# Values estimated by a neural network for real and hypothetical materials

Q: What does ML-r2SCAN with HSE06 band edges give for the point defect Al_Si in Cu2MgSiSe2S2 (space group Fmm2) (remark: further charges may be stable)?
A: The acceptor ionization energy (0/-1) is 0.14 eV.